Values estimated by a neural network for possibly hypothetical materials:

We ran ML-HSE on trigonal CaNi2(BO3)2 in P-3 and found that its predicted band gap is 5.27 eV.

When triclinic Rb2Pb2Mo2O7 in P1 is calculated with ML-r²SCAN, the hole effective mass mh* is 1.34 m_0.

When 1L SnS2/Mg(10-10) is calculated with ML-r2SCAN+rVV10 with HSE06 band edges (remark: this method failed a lab check), the n-type Schottky barrier is 0.41 eV.

When orthorhombic NaBiCd4O4(BO3)2 in Pnma is calculated with ML-r²SCAN, the high-frequency dielectric constant ε∞ (r2SCAN) is 4.21.

When amorphous Ti17.1Ta8.7Nb5.3O69 is calculated with ML-r2SCAN+rVV10 (remark: a learned potential made the glass), the tensile modulus is 101 GPa.

We ran ML-r2SCAN+rVV10 on rhombohedral LaAlO3(01-12)/Pb2ZrS4(001) [I4/mmm] (remark: this method failed a lab check) and found that its work of separation is 1.14 J/m².

When orthorhombic Ca3AsN in Imma is calculated with ML-r2SCAN+rVV10 (remark: without LO-TO splitting), the highest phonon wavenumber at q = 0 (without LO–TO splitting) is 483 1/cm.

We ran ML-r²SCAN on LaNi2GaSi in P4/nmm and found that its predicted band gap is 0.00 eV.